Task: estimate the ML-r2SCAN+rVV10 result for orthorhombic AgBiSe3 (silver bismuth selenide) (space group Cmcm, No. 63).
Answer: modulus of rigidity (G) 16 GPa

Q: What does ML-DFT-r2SCAN give for tetragonal Mn3Co4Ge (manganese cobalt germanide) (space group P4/nmm, No. 129)?
A: The formation energy is -0.2 eV atom⁻¹.

Task: estimate the ML-DFT-r2SCAN result for monoclinic Ga7InZn8Zr3La21 (space group P2/m, No. 10).
Answer: estimated VBM–CBM gap 0.0 eV

Q: What does ML-HSE06 + spin-orbit coupling give for the GaAsSb (Sb fraction 0.5)/AlGaSb (Al fraction 0.0625) interface on Al0.8125Ga0.1875Sb(001) (remark: this method failed a lab check)?
A: The conduction band offset of Al0.0625Ga0.9375Sb with respect to GaAs0.5Sb0.5 is 0.5 eV.

Task: estimate the ML-DFT-r2SCAN result for orthorhombic W4PtH5 (tungsten platinum hydride) (space group F222, No. 22).
Answer: bulk modulus B 253 GPa

Task: estimate the ML model of the study of adsorption in HSE06+D4 (starting from r2SCAN's structures) result for monoclinic Nb11Bi7Sb5S23(011) (space group Pm, No. 6).
Answer: ΔE_ads of H (HSE06-D4) -0.5 eV

Task: estimate the ML-DFT-r2SCAN result for trigonal intermetallic TiNbPd (space group P-3m1, No. 164).
Answer: formation energy -0.3 eV atom⁻¹

Q: What does ML-DFT-r2SCAN give for cubic intermetallic MoEr6Ga(100) (space group Pm-3, No. 200)?
A: The surface energy γ is 1.2 J/m².

Q: What does ML-r2SCAN+rVV10 give for a film of BeO (11-20) (P6_3mc) on ZrO2 (111) (Fm-3m) (remark: this method failed a lab check)?
A: The W_sep is 1.4 J/m².

Q: What does ML-DFT-HSE06 give for tetragonal La4Cu4O4Se3Pb (space group P4mm, No. 99)?
A: The high-frequency relative permittivity is 7.2.

Q: What does ML-DFT-r2SCAN give for a (101)-oriented surface of monoclinic Pr2AlRhO6 (praseodymium aluminum rhodium oxide) (space group P2_1/c, No. 14) (remark: 4f levels left out)?
A: The ionization potential (IP) is 4.0 eV.

Q: What does ML-DFT-r2SCAN give for Pd alloyed with Nb (T = 700 K)?
A: The GB segregation free energy is -0.1 eV.

Task: estimate the ML-r2SCAN+U result for monoclinic Cu3Ge2V2O12(100) (space group C2/m, No. 12).
Answer: surface energy γ 0.7 J/m²

Task: estimate the ML-r2SCAN with HSE06 band edges result for the AlN (000-1)–Au interface (remark: this method failed a lab check).
Answer: barrier height ΦBn 4.0 eV

Q: What does ML-DFT-r2SCAN give for orthorhombic Mg2Cu6Li2Na2As4Te13(001) (space group I222, No. 23)?
A: The ionization potential (IP) is 4.8 eV.

Task: estimate the ML-HSE06 + spin-orbit coupling result for Al0.375Ga0.625As0.875P0.125/GaAs0.875Sb0.125 on GaAs(001) (remark: this method failed a lab check).
Answer: conduction band offset of GaAs0.875Sb0.125 with respect to Al0.375Ga0.625As0.875P0.125 -0.4 eV